Sr₂SiO₃Cl₂ (I4/m) by ML-DFT-r2SCAN → predicted band gap 5.78 eV
In₀.₃₁₂₅Ga₀.₆₈₇₅As–Al₀.₈₇₅Ga₀.₁₂₅As₀.₆₂₅Sb₀.₃₇₅ heterointerface, strained to InP (001) by ML-HSE06+SOC (remark: this method failed a lab check) → electron barrier from the first layer into the second 0.83 eV
KCd₂Fe₂Bi₂Sb₂(110) (P4/nmm) by an ML model of the study of adsorption in HSE06+D4 (starting from r2SCAN+rVV10's structures) → adsorption energy of H by HSE06+D4 -0.18 eV
V(110)/TiO2-terminated BaTiO₃(001) interface by ML-r2SCAN+rVV10 with HSE06 band edges → electron barrier -0.13 eV
Nb (Im-3m), dilute Cu solute by ML-DFT-r2SCAN → heat of solution from its element 0.46 eV
NaNbO₃–AgTaO₃ heterointerface, strained to NaSbO₃ (001) by an ML model of a dielectric-dependent hybrid+SOC (remark: this method failed a lab check) → hole barrier from the first layer into the second -0.92 eV
Th₄HfN₃(101) (C2/m) by ML-DFT-r2SCAN → work function 2.78 eV
Ce₂ScAlSe₂O₄ (C2/c) by ML-DFT-r2SCAN → bulk modulus 105 GPa